Rough figures, taken from calculations and perturbed at random

## monoclinic HfO2 (space group P21/c), S_O-Sn_Hf complex
approximate HSE06 results
remark: the host may rearrange around S_O–Sn_Hf(+6); S_O–Sn_Hf(+6) may not be converged; a level of S_O–Sn_Hf may be missing
ε(+6/+4) above the valence band maximum: 1.22 eV

## HfZrO4 (space group Pc), Sc_Hf-Sr_Hf pair, an ordered alloy
approximate HSE06 results
remark: the host may rearrange around Sc_Hf–Sr_Hf(+2); the host may rearrange around Sc_Hf–Sr_Hf(+1)
+2/+1 level relative to the VBM: 0.64 eV

## 2H-MoS2, V_Mo vacancy beside substitutional W on the Mo sublattice
approximate HSE06 results
(0/-1) level measured from the valence band maximum: 0.01 eV

## alpha-CaF2, F_i interstitial beside a sodium atom occupying a calcium site
approximate HSE06 results
location of ε(-1/-2) above the valence band edge: 2.46 eV

## cubic BN, first-neighbour pair formed by a single B vacancy and the C_N substitutional defect
approximate HSE06 results
remark: C_N–v_B can rearrange into a lower defect
transition level above valence band (-1/-2): 2.97 eV

## silicon, nearest-neighbour pair of an extra Si atom between lattice sites and the Sb-on-Si substitution
approximate HSE06 results
remark: Sb_Si–Si_i(+1) is lower with its parts further apart
energy of the +1/0 transition above the valence band top: 1.41 eV

## theta-Al2O3, nearest-neighbor pair of magnesium replacing an aluminum atom and substitutional magnesium on the aluminum sublattice
approximate HSE06 results
transition level above valence band (+1/0): 0.26 eV

## wurtzite AlN, substitutional Ge on the Al sublattice next to Zn in place of one Al atom
approximate HSE06 results
+1/0 level relative to the VBM: 0.3 eV

## monoclinic Ga2O3, complex of N substituting for O and a Ga vacancy
approximate HSE06 results
remark: N_O–v_Ga(+1) can rearrange into a lower defect; N_O–v_Ga can rearrange into a lower defect
+3/+1 thermodynamic level (from VBM): 2.24 eV

## beta-Si3N4, complex of magnesium on the silicon site and interstitial oxygen
approximate HSE06 results
remark: Mg_Si–O_i can rearrange into a lower defect
transition level above valence band (-1/-2): 1.55 eV

## monoclinic ZrO2 (space group P21/c), Si in place of one Zr atom beside substitutional Nb on the Zr sublattice
approximate HSE06 results
+2/+1 level relative to the VBM: 0.73 eV

## cubic CeO2, Sc on Ce's site
approximate HSE06 results
remark: the host may rearrange around Sc_Ce(+1); the host may rearrange around Sc_Ce(+2)
ε(+2/+1) − E_V: 0.78 eV

## C (space group Fd-3m), Al_C-O_C complex
approximate HSE06 results
ε(-1/-2) above the valence band maximum: 4.59 eV

## alpha-quartz SiO2 (space group P3221), nearest-neighbour pair of S occupying one O site and the F interstitial
approximate HSE06 results
+1/0 thermodynamic level (from VBM): 1.89 eV

## α-GaN, Mn on Ga's site next to a vacancy of Ga
approximate HSE06 results
position of the 0/-1 level above the VBM: 1.58 eV

## orthorhombic Si2N2O, first-neighbour pair formed by substitutional B on the Si site and the B_Si substitutional defect
approximate HSE06 results
remark: the host may rearrange around B_Si–B_Si(+1); the host may rearrange around B_Si–B_Si(0)
thermodynamic charge transition level (+1/0) from the valence band: 1.4 eV

## zinc-blende AlAs, O on As's site next to a vacancy of Al
approximate HSE06 results
transition level for +1/0 relative to the VBM: -0.14 eV

## cubic Sc2O3 (space group Ia-3), N on O's site next to a vacancy of Sc
approximate HSE06 results
energy of the +1/0 transition above the valence band top: 2.31 eV

## rutile TiO2 (space group P42/mnm), Nb on Ti's site
approximate HSE06 results
remark: sensitive to the host's soft mode
(+1/0) level measured from the valence band maximum: 3.23 eV

## bixbyite Y2O3, Al_Y-Hf_Y complex
approximate HSE06 results
position of the +1/0 level above the VBM: 4.94 eV

## cubic InP (space group F-43m), single In vacancy as a nearest neighbour of N substituting for P
approximate HSE06 results
remark: the host may rearrange around N_P–v_In(+5); N_P–v_In(+3) can rearrange into a lower defect; the host may rearrange around N_P–v_In(+3); N_P–v_In can rearrange into a lower defect; at or just beyond a band edge in HSE06
ε(+5/+3) referenced to the valence band edge: 0.47 eV

## wurtzite ZnO, Cu_Zn-N_O complex
approximate HSE06 results
position of the 0/-1 level above the VBM: 1.61 eV

## germanium, Bi_Ge-P_Ge complex
approximate HSE06 results
transition level above valence band (+2/0): 0.82 eV

## 2H-WSe2 (space group P63/mmc), N substituting for Se paired with Nb at a W site
approximate HSE06 results
transition level for -1/-2 relative to the VBM: 1.19 eV